Output of a DFT surrogate for real and hypothetical materials:

We ran ML-r2SCAN+rVV10 shifted to the HSE06 gap on BiFI₂ (P6₃/mmc, no. 194) and found that its zero-frequency electronic birefringence Δn(0) is 0.190.
We ran ML-r2SCAN+U shifted to the HSE06 gap on F₁₁HfNaPb₂ (C2/m, no. 12) and found that its zero-frequency electronic birefringence Δn(0) is 0.041.
When Cl₄H₁₆SeZn₁₀ (C2/c, no. 15) is calculated with ML-r2SCAN+rVV10 shifted to the HSE06 gap, the zero-frequency electronic birefringence Δn(0) is 0.049.
When F₆KTeTl (P-31c, no. 163) is calculated with ML-r2SCAN shifted to the HSE06 gap, the zero-frequency electronic birefringence Δn(0) is 0.0243.
We ran ML-r2SCAN shifted to the HSE06 gap on K₃Pb₂RbZn₂ (Pm, no. 6) and found that its zero-frequency electronic birefringence Δn(0) is 0.82.
We ran ML-r2SCAN+rVV10 shifted to the HSE06 gap on Ca8Sb5Br (I-4) and found that its zero-frequency electronic birefringence Δn(0) is 0.041.
When AgK₂P (Cmcm, no. 63) is calculated with ML-r2SCAN+rVV10 shifted to the HSE06 gap, the zero-frequency electronic birefringence Δn(0) is 0.43.
We ran ML-r2SCAN shifted to the HSE06 gap on Ba₃CrN₄ (Pbca, no. 61) and found that its zero-frequency electronic birefringence Δn(0) is 0.047.
When Sb₄SiSr₄ (P4₂/nmc, no. 137) is calculated with ML-r2SCAN+rVV10 shifted to the HSE06 gap, the zero-frequency electronic birefringence Δn(0) is 0.075.
We ran ML-r2SCAN+rVV10 shifted to the HSE06 gap on C₈H₁₀Rb₂S₁₀ (P2₁/c, no. 14) and found that its zero-frequency electronic birefringence Δn(0) is 0.209.
When O₁₂SiSnY₄Zr (P-3m1, no. 164) is calculated with ML-r2SCAN shifted to the HSE06 gap, the zero-frequency electronic birefringence Δn(0) is 0.029.
When Al₂Cr₃CuSe₈ (R3m, no. 160) is calculated with ML-r2SCAN shifted to the HSE06 gap, the zero-frequency electronic birefringence Δn(0) is 0.0225.
When C12H14O10 (P-1) is calculated with ML-r2SCAN+rVV10 shifted to the HSE06 gap, the zero-frequency electronic birefringence Δn(0) is 0.258.
When Br₅Cs₂KNb (Fmm2, no. 42) is calculated with ML-r2SCAN+rVV10 shifted to the HSE06 gap, the zero-frequency electronic birefringence Δn(0) is 0.042.
We ran ML-r2SCAN+rVV10 shifted to the HSE06 gap on BrCl₂ScTh (C2/m, no. 12) and found that its zero-frequency electronic birefringence Δn(0) is 0.78.
We ran ML-r2SCAN+rVV10 shifted to the HSE06 gap on Sr6Sb3As (P21/c) and found that its zero-frequency electronic birefringence Δn(0) is 0.068.
We ran ML-r2SCAN+rVV10 shifted to the HSE06 gap on Cl₆GaInTh (P-31c, no. 163) and found that its zero-frequency electronic birefringence Δn(0) is 0.040.
We ran ML-r2SCAN+rVV10 shifted to the HSE06 gap on ordered Hg₀.₇₅Zn₀.₂₅Br₂ (R-3m, no. 166) and found that its zero-frequency electronic birefringence Δn(0) is 0.090.
We ran ML-r2SCAN shifted to the HSE06 gap on BaCeF₈Rb₂ (I-4m2, no. 119) and found that its zero-frequency electronic birefringence Δn(0) is 0.0045.
When Bi₂SSe₂ (R3m, no. 160) is calculated with ML-r2SCAN+rVV10 shifted to the HSE06 gap, the zero-frequency electronic birefringence Δn(0) is 0.251.
When AgPSe₃ (C2/m, no. 12) is calculated with ML-r2SCAN+rVV10 shifted to the HSE06 gap, the zero-frequency electronic birefringence Δn(0) is 0.56.
When bismuth nickel oxide (P2₁/c, no. 14) is calculated with ML-r2SCAN shifted to the HSE06 gap, the zero-frequency electronic birefringence Δn(0) is 0.183.
We ran ML-r2SCAN+U shifted to the HSE06 gap on CrAs2O5Br (P1) and found that its zero-frequency electronic birefringence Δn(0) is 0.135.
When Mg₂O₆PdTi (P2₁/c, no. 14) is calculated with ML-r2SCAN shifted to the HSE06 gap, the zero-frequency electronic birefringence Δn(0) is 0.058.